Formula	Space group	System	Method	Remark	Result
Ag9Pt3Ba	C2/m	-	ML-r²SCAN	-	volume-specific absorption cross-section σ_abs/V of a small sphere in H₂O (400–700 nm) 22.9 μm²/μm³
SrRh3Si7	R-3c	-	ML-r²SCAN	-	cohesive energy per atom 5.17 eV per atom
CaBSb3PdO9	P-1	-	ML-r²SCAN	-	bulk/shear modulus ratio 1.85
K2SiSn2Se6	P-1	-	ML-r2SCAN+rVV10	-	predicted minimum direct band gap 1.89 eV
GeVO4	P2/c	-	ML-r2SCAN+U	-	predicted minimum direct band gap 1.30 eV
InMn2CuS4	I-42m	at 300 K	ML-r2SCAN+rVV10	-	frequency at 50% cumulative lattice thermal conductivity 36.8 1/cm
Cr3LaMg2S8	Ibam	-	ML-r²SCAN	-	Debye temperature 368 K
CrAlZnSe4	P4122	-	ML-r²SCAN	-	FM stabilisation energy against the most favourable competing order -6 meV per magnetic atom
Al2Rb3As3	P21/m	V_{As} center, in the growth that favours it most	ML-r2SCAN+rVV10 with HSE06 band edges	further charges may be stable	E_f(q = 0, E_F = E_VBM) 1.52 eV
Fm-3m SrF2(110) on F-43m CuBr(110)	-	-	ML-r2SCAN+rVV10 with HSE06 band edges	-	barrier height for electrons going from CuBr to SrF2 2.71 eV
Ca2B2Se2S3	P-3m1	-	ML-r2SCAN+rVV10	-	K 22 GPa
IrFePuSc	Imm2	-	ML-r²SCAN	-	mean-field estimate of the ordering temperature 801 K